Machine-learning estimates, not calculations

Calculations on the silver(111)/lithium carbonate (001) interface with surrogate r²SCAN+rVV10 (remark: this method failed a lab check: a work of adhesion's change between two substrates) yield an interface separation energy of 0.42 J/m2.
Calculations on F-43m indium arsenide (110)/Pnnm ruthenium diantimonide (010) with surrogate r²SCAN+rVV10 yield a work of separation per unit area of 1.21 J/m2.
Calculations on Fd-3m cobalt aluminate (100)/I-42d silica(001) with surrogate r²SCAN+rVV10 yield a work of separation per unit area of 2.75 J/m2.
Calculations on Fd-3m YRh<sub>2</sub>(110)/Fm-3m niobium nitride (100) with surrogate r²SCAN+rVV10 yield a work of separation per unit area of 2.69 J/m2.